Estimated by a model fitted to DFT

formula	symmetry	case	functional	remark	result
monoclinic HfO2	-	H_i interstitial beside a P_O substitution	ML-HSE06	-	binding energy of the complex formed via P_O(+3) + H_i(+1) → P_O–H_i(+4) -0.05 eV
bixbyite In2O3	-	Ca_In substitution next to a Ge_In substitution	surrogate HSE06	shallow levels aren't counted	transition level above valence band (+1/0) 0.47 eV
β-Ga2O3	-	F at an O site paired with a Na interstitial	ML-HSE06	-	binding energy of the 0 complex -0.34 eV
sapphire (Al2O3)	-	Hf_Al-N_i complex	ML-estimated HSE06	-	binding energy in the neutral charge state 4.59 eV
wurtzite BeO	P63mc	substitutional niobium on the beryllium sublattice beside substitutional sodium on the beryllium sublattice	ML-HSE06	-	binding energy of the complex formed via Na_Be(-1) + Nb_Be(-1) → Na_Be–Nb_Be(-2) -0.11 eV
silicon	-	nearest-neighbor pair of an extra, interstitial F atom and an extra, interstitial Cu atom	ML-estimated HSE06	shallow levels aren't counted	+2/0 thermodynamic level (from VBM) 0.27 eV
wurtzite AlN	-	O_N-Y_Al complex	estimated HSE06	-	neutral binding energy 0.92 eV
hexagonal La2O3	P-3m1	substitutional Mo on the La sublattice paired with S at an O site	ML-HSE06	shallow levels aren't counted	E_C − ε(-1/-2) 0.69 eV